Machine-learning estimates, not calculations

Task: estimate the ML-r2SCAN+rVV10 result for the P42/mnm MgH2(100)/P-4m2 HgCdTe2(001) [zincblende (100)] interface.
Answer: interface separation energy 0.36 J/m2

Q: What does ML-r2SCAN+rVV10 give for the P-3m1 Mg3Sb2(0001)/P-3m1 Ge2As2Te5(0001) interface?
A: The interface separation energy is 0.42 J/m2.

Task: estimate the ML-r2SCAN+rVV10 result for the P63/mmc CuS(0001)/Fm-3m CdF2(111) interface (remark: this method failed a lab check: work of separation).
Answer: interface separation energy 0.78 J/m2

Task: estimate the ML-r2SCAN+rVV10 result for the Fm-3m Co2MnAl(110)/R-3m NaHF2(01-12) interface (remark: this method failed a lab check: work of separation).
Answer: interface separation energy 0.49 J/m2

Q: What does ML-r2SCAN+rVV10 give for the P3221 SiO2(10-10)/R-3 La4Ti3O12(01-12) interface?
A: The interface separation energy is 3.29 J/m2.

Task: estimate the ML-r2SCAN+rVV10 result for a CuZn(110)/YB6(111) stack (remark: this method has passed no lab check, and failed one on pairs that react).
Answer: work of interfacial separation per unit area 1.76 J/m2

Q: What does ML-r2SCAN+rVV10 give for the Cmcm ZrGe2(010)/P63/mmc Ti(10-10) interface?
A: The interface separation energy is 4.14 J/m2.

Q: What does ML-r2SCAN+rVV10 give for the Pm-3m BaNbO3(100)/Pnnm CuSe2(101) interface?
A: The interface separation energy is 1.93 J/m2.

Task: estimate the ML-r2SCAN+rVV10 result for the Cmcm TaB(111)/P63mc Ru7B3(10-10) interface.
Answer: interface separation energy 5.26 J/m2

Task: estimate the ML-r2SCAN+rVV10 result for the Pm-3m Ca3PN(100)/P42/mnm SnO2(110) interface.
Answer: interface separation energy 1.7 J/m2

Task: estimate the ML-r2SCAN+rVV10 result for the Cmcm LaRh(010)/Fm-3m PrH2(111) interface.
Answer: interface separation energy 1.02 J/m2

Task: estimate the ML-r2SCAN+rVV10 result for a Tl(0001)/anatase-type TiO2(101) stack (remark: this method failed a lab check: a work of adhesion's change between two substrates).
Answer: work of interfacial separation per unit area 0.5 J/m2